Estimates for ideal, clean interfaces

Fm-3m Ag(111) on Pm-3m TaIr3(111) was studied in ML-estimated r2SCAN+rVV10, where its work of separation equals 3.4 J/m^2. Within ML-estimated r2SCAN+rVV10, a Pd (111)/LiC (011) stack (remark: this method failed a lab check: work of separation) is found to have a work of separation of 1.9 J/m^2. I41/amd Zr9S2(001) on I4/mmm MoSi2(001) was studied in ML-estimated r2SCAN+rVV10, where its work of separation equals 4.1 J/m^2. a CrB (021)/BeO (112̄0) stack was studied in ML-estimated r2SCAN+rVV10 (remark: this method failed a lab check: work of separation), where its work of separation equals 1.5 J/m^2. Im-3m Cs(110) on Fm-3m La(100) was studied in ML-estimated r2SCAN+rVV10, where its work of separation equals 0.4 J/m^2. Within ML-estimated r2SCAN+rVV10, a FeAl₆ (001)/MgH₂ (110) stack (remark: this method failed a lab check: work of separation) is found to have a work of separation of 0.9 J/m^2. Within ML-estimated r2SCAN+rVV10, the Nb-terminated NbB₂ (0001)–TiAl (101) interface (remark: this method has passed no lab check, and failed one on pairs that react) is found to have a work of separation of 4.5 J/m^2. Within ML-estimated r2SCAN+rVV10, a ScAl₃ (100)/YCu₅ (101̄0) stack is found to have a work of separation of 3 J/m^2.